crystal & method & remark & valence band step from the substrate to the film [eV] \\
\hline
P4mm PbTiO$_3$(100)/F$\bar{4}$3m LiAlSi(110) heterojunction & ML-r²SCAN+rVV10 with HSE06 band edges & - & -2.60 \\
R$\bar{3}$m RbDyO$_2$(10$\bar{1}$4)/P4$_2$/mnm SnO$_2$(110) heterojunction & ML-r²SCAN+rVV10 with HSE06 band edges & 4f levels left out & 1.44 \\
P63mc ZnO(11-20) on P4/nmm LaSF(001) & ML-r²SCAN+rVV10 with HSE06 band edges & - & -0.61 \\
R$\bar{3}$m Sr$_3$V$_2$O$_8$(01$\bar{1}$2)/I$\bar{4}$2d CuGaSe$_2$(110) heterojunction & ML-r²SCAN+rVV10 with HSE06 band edges & - & -3.47 \\
Pnma GaO$_2$H(100)/I$\bar{4}$ Cu$_2$ZnSnS$_4$(001) heterojunction, fit 2 & ML-r²SCAN+rVV10 with HSE06 band edges & - & -3.94 \\
P-1 Mg2V2O7(001) on Imma NiFe2O4(011) [spinel (111)] & ML-r²SCAN+rVV10 with HSE06 band edges & - & -1.77 \\
P4$_2$/mnm SnO$_2$(110)/P6$_3$/mmc ScAl$_3$C$_3$(0001) heterojunction & ML-r²SCAN+rVV10 with HSE06 band edges & - & -3.51 \\
I4$_1$/a HfGeO$_4$(001)/Fm$\bar{3}$m PbS(110) heterojunction & ML-r²SCAN+rVV10 with HSE06 band edges & - & -3.80 \\
P21/m PbTi3O7(100) on I-42d AgInS2(101) & ML-r²SCAN+rVV10 with HSE06 band edges & - & -0.84 \\
Imma Zn2SnO4(010) [spinel (110)] on Pnma GeSe(100) & ML-r²SCAN+rVV10 with HSE06 band edges & - & -2.17 \\
Immm Na$_2$PtO$_2$(001)/Fm$\bar{3}$m TbN(100) heterojunction & ML-r²SCAN+rVV10 with HSE06 band edges & 4f levels left out & -1.12 \\
Pnma GdScO3(001) on R3m GeTe(11-20) & ML-r²SCAN+rVV10 with HSE06 band edges & 4f levels left out & -3.13 \\
Pnma MoO$_3$(100)/R$\bar{3}$m LaSb$_5$O$_{12}$(10$\bar{1}$1) heterojunction, fit 2 & ML-r²SCAN+rVV10 with HSE06 band edges & - & -1.75 \\
R$\bar{3}$m TlBiS$_2$(10$\bar{1}$4)/P6$_3$/mmc WSe$_2$(0001) heterojunction & ML-r²SCAN+rVV10 with HSE06 band edges & - & 0.46 \\
Fm$\bar{3}$m KCl(100)/Pna2$_1$ ZnGeN$_2$(100) heterojunction & ML-r²SCAN+rVV10 with HSE06 band edges & - & -2.32 \\
Pnma LaFeO$_3$(100)/Fm$\bar{3}$m SrS(100) heterojunction & ML-r²SCAN+rVV10 with HSE06 band edges & - & -0.98 \\